Learned estimates of DFT results for possibly hypothetical materials:

- monoclinic lithium copper uranium sulfide Li2Cu2US4 [C2/m, #12], (001) slab, from the bulk band edges: ML-r²SCAN ionization potential 4.1 eV
- trigonal Ca3Ga3Ge2TaO14 [P321, #150]: ML-r²SCAN hole mass 6 m_e
- Ca in the Ni matrix (T = 450 K): ML-r²SCAN free energy of segregation to grain boundaries -1.6 eV
- TaPt3/N-terminated diamond (110) stack: ML-r²SCAN interface energy 5.1 J/m²